Neural-network predictions for real and hypothetical materials (not simulated directly)

orthorhombic Y₂ZrSe₅ (yttrium zirconium selenide) (space group Cmcm, orthorhombic) was studied in ML-DFT-HSE06, where its predicted E_g equals 1.89 eV. Within ML-DFT-HSE06, triclinic C₃₂H₃₆Cl₂N₄O₄Ru (space group P-1, triclinic) is found to have a predicted E_g of 3.39 eV. Within ML-HSE06+D3, Ti8RuCu2Se (space group P-1) is found to have a predicted E_g of 0.00 eV. Within an ML model of an optimally tuned hybrid with spin-orbit coupling, rhombohedral GdCuO₂ (gadolinium copper oxide) (space group R-3m, rhombohedral) is found to have a predicted E_g of 4.40 eV. tetragonal Zn₂BeSe₃ (zinc beryllium selenide) (space group I-4m2, tetragonal) was studied in ML-DFT-HSE06, where its predicted E_g equals 3.13 eV. rhombohedral Mo₁₄O₇₆TeV₁₄ (space group R3, rhombohedral) was studied in ML-DFT-HSE06, where its predicted E_g equals 1.51 eV. tetragonal Ag₃Ge₂Se₁₄Sn₁₁Te₂ (space group I4/mmm, tetragonal) was studied in ML-DFT-HSE06, where its predicted E_g equals 0.00 eV. Within ML-DFT-HSE06, Sr4ZnTeO8 (space group Cmmm) is found to have a predicted E_g of 3.97 eV. Within ML-DFT-HSE06, NaTa(AsO4)2 (space group C2/m) is found to have a predicted E_g of 4.56 eV. orthorhombic Ge₄MoO₁₆Zr₃ (space group Pmm2, orthorhombic) was studied in ML-DFT-HSE06, where its predicted E_g equals 2.09 eV. orthorhombic NiMnSnTe₃ (nickel manganese tin telluride) (space group Cmcm, orthorhombic) was studied in ML-DFT-HSE06, where its predicted E_g equals 0.00 eV. Within ML-DFT-HSE06, monoclinic Y₈Sc₂₃MnO₄₈ (yttrium scandium manganese oxide) (space group P2, monoclinic) is found to have a predicted E_g of 3.23 eV. monoclinic As₄MnNb₃O₁₆ (space group Pm, monoclinic) was studied in ML-DFT-HSE06, where its predicted E_g equals 1.76 eV. monoclinic F₄H₁₈Hf₄Mn₂O₈ (space group P2₁/c, monoclinic) was studied in ML-DFT-HSE06, where its predicted E_g equals 2.82 eV. Within ML-DFT-HSE06, trigonal CaH₆N₂O₆P₂ (space group P-3, trigonal) is found to have a predicted E_g of 7.28 eV. Within ML-DFT-HSE06, monoclinic CrIn₂Ga₃O₁₀ (chromium indium gallium oxide) (space group C2, monoclinic) is found to have a predicted E_g of 2.04 eV.